Calculated results with some random noise added

Compound & Symmetry & Case & Theory & Remark & Result \\
\hline
Hf0.5Zr0.5O2 in hafnia's polar orthorhombic form, with Hf and Zr in alternate (001) planes & - & F on O's site next to a vacancy of Zr & approximate HSE06 & the host may rearrange around F_O–v_Zr(0); F_O–v_Zr can rearrange into a lower defect & ε(0/-1) referenced to the valence band edge 1.83 eV \\
BAs & F-43m & interstitial Si diffusion, zinc-blende, charge 0 & approximate r2SCAN & - & migration energy (in all three dimensions) 2.23 eV \\
monoclinic HfO2 & P21/c & Ta substituting for Hf next to H at an interstitial site & approximate HSE06 & - & fixed-charge binding energy (q = 0) 0.64 eV \\
2H-WS2 & P63/mmc & C on S's site next to C on S's site & approximate HSE06 & - & binding energy (positive if they attract) (C_S(-1) + C_S(-1) → C_S–C_S(-2)) 0.46 eV \\
wurtzite GaN & - & carbon substituting for gallium next to indium at a gallium site & approximate HSE06 & - & energy released by the reaction C_Ga(+1) + In_Ga(0) → C_Ga–In_Ga(+1) 0.62 eV \\
Y2O3 & Ia-3 & diffusing Zn interstitials carrying total charge 0, bixbyite & approximate HSE06 & In r2SCAN a form with the displaced host atom further from the guest, or the host further rearranged, lies up to 0.4 eV below the lowest compact form & migration barrier (in all three dimensions) 0.41 eV \\
4H-SiC & - & S on C's site next to interstitial F & approximate HSE06 & - & fixed-charge binding energy (q = -1) 0.63 eV \\
Si-I & - & Se on Si's site next to interstitial O & approximate HSE06 & - & binding energy for Se_Si(+2) + O_i(0) → Se_Si–O_i(+2) 0.55 eV \\
monoclinic ZrO2 & - & interstitial H atoms in the -1 charge state & approximate r2SCAN & - & kinetic barrier to long-range diffusion (within the (1 0 0) plane) 1.5 eV \\
alpha-quartz GeO2 & - & H atom at an interstitial site beside a H atom at an interstitial site & approximate HSE06 & - & binding energy (positive if they attract) (Fermi level at the host's own trapped hole's level) -0.77 eV \\
wurtzite AlN & - & Be_Al-V_Al pair & approximate HSE06 & Be_Al–v_Al can rearrange into a lower defect; v_Al can rearrange into a lower defect & binding energy (positive if they attract) (Be_Al(-1) + v_Al(-1) → Be_Al–v_Al(-2)) -0.1 eV \\
alpha-quartz SiO2 & P3221 & nearest-neighbor pair of a missing O atom and As on the Si site & approximate HSE06 & the host may rearrange around As_Si–v_O(+2); As_Si–v_O(+2) may not be converged; the host may rearrange around As_Si–v_O(+1) & (+2/+1) level measured from the valence band maximum 0.45 eV \\